# Predictions of a model fitted to DFT for materials that may not exist

We ran ML-r2SCAN meta-GGA on Zn(HF)2(AsF6)2 [P-1] (calculated at 300 K) and found that its isotopically pure lattice thermal conductivity is 1.1 W/(m K).
When Sr8La3ScGa4Te20 [P-1] (calculated at 300 K) is calculated with ML-r²SCAN+rVV10, the isotopically pure lattice thermal conductivity is 0.6 W/(m K).
We ran ML-r2SCAN meta-GGA on GaB3As4 [C2/c] and found that its mean lattice thermal conductivity with one isotope of each element at 300 K by the Boltzmann equation in r2SCAN is 52 W/(m K).
We ran ML-r²SCAN+rVV10 on Mn9Ga8S20 [P3m1] (calculated at 300 K) and found that its isotopically pure lattice thermal conductivity is 7 W/(m K).
When CaFe2SnO6 [Amm2] (at 300 K) is calculated with ML-r2SCAN meta-GGA, the isotopically pure lattice thermal conductivity is 7 W/(m K).
When Ca8PtGe15O40 [C2] (calculated at 300 K) is calculated with ML-r2SCAN meta-GGA, the isotopically pure lattice thermal conductivity is 3.1 W/(m K).
We ran ML-r2SCAN meta-GGA on Mg2VO4Br [Pbcm] and found that its mean lattice thermal conductivity with one isotope of each element at 300 K by the Boltzmann equation in r2SCAN is 3.1 W/(m K).
When pyrochlore Ho2Ru2O7 (calculated at 300 K) is calculated with ML-r2SCAN meta-GGA, the isotopically pure lattice thermal conductivity is 5 W/(m K).
When CdFe2HgSeS3 [I-42d] (temperature: 300) is calculated with ML-r2SCAN meta-GGA, the mean lattice thermal conductivity with one isotope of each element at 300 K by the Boltzmann equation in r2SCAN is 1.5 W/(m K).
When Sm2Mn3NiSe2O14 [P-1] (calculated at 300 K) is calculated with ML-r²SCAN+U, the isotopically pure lattice thermal conductivity is 2.6 W/(m K).
We ran ML-r2SCAN meta-GGA on BaMg2Cu3B3S9 [C2/m] and found that its mean lattice thermal conductivity with one isotope of each element at 300 K by the Boltzmann equation in r2SCAN is 1.0 W/(m K).
When Na3Ag3W2O6F6 [R-3] (calculated at 300 K) is calculated with ML-r2SCAN meta-GGA, the isotopically pure lattice thermal conductivity is 0.8 W/(m K).
When Y2Ni2O5 [P42/m] (calculated at 300 K) is calculated with ML-r2SCAN meta-GGA, the isotopically pure lattice thermal conductivity is 12 W/(m K).
When HgNiF6 [R-3] (calculated at 300 K) is calculated with ML-r²SCAN+U, the isotopically pure lattice thermal conductivity is 2.3 W/(m K).
When Ca2SnO4 [Pbam] is calculated with ML-r2SCAN meta-GGA, the mean lattice thermal conductivity with one isotope of each element at 300 K by the Boltzmann equation in r2SCAN is 12 W/(m K).
We ran ML-r2SCAN meta-GGA on TeSe [P42/m] (temperature: 300) and found that its mean lattice thermal conductivity with one isotope of each element at 300 K by the Boltzmann equation in r2SCAN is 1.3 W/(m K).
When Sr8Ca2TiO13 [P2] is calculated with ML-r2SCAN meta-GGA, the mean lattice thermal conductivity with one isotope of each element at 300 K by the Boltzmann equation in r2SCAN is 2.6 W/(m K).
When SrSiSnS4 [P-4b2] (calculated at 300 K) is calculated with ML-r²SCAN+rVV10, the isotopically pure lattice thermal conductivity is 0.9 W/(m K).
When Ba4GeP2 [I-42d] (calculated at 300 K) is calculated with ML-r²SCAN+rVV10, the isotopically pure lattice thermal conductivity is 1.1 W/(m K).
When Mg4CdSe5 [P3m1] is calculated with ML-r²SCAN+rVV10, the mean lattice thermal conductivity with one isotope of each element at 300 K by the Boltzmann equation in r2SCAN is 9 W/(m K).
When K2InGaTe4 [I-42m] (calculated at 300 K) is calculated with ML-r²SCAN+rVV10, the isotopically pure lattice thermal conductivity is 1.5 W/(m K).
When RbGdO2 [I41/amd] (temperature: 300) is calculated with ML-r2SCAN meta-GGA, the mean lattice thermal conductivity with one isotope of each element at 300 K by the Boltzmann equation in r2SCAN is 5 W/(m K).
We ran ML-r2SCAN meta-GGA on SnTiSiO6 [P21/c] (temperature: 300) and found that its mean lattice thermal conductivity with one isotope of each element at 300 K by the Boltzmann equation in r2SCAN is 9 W/(m K).
When K3La2USe6 [P63] is calculated with ML-r2SCAN meta-GGA, the mean lattice thermal conductivity with one isotope of each element at 300 K by the Boltzmann equation in r2SCAN is 1.8 W/(m K).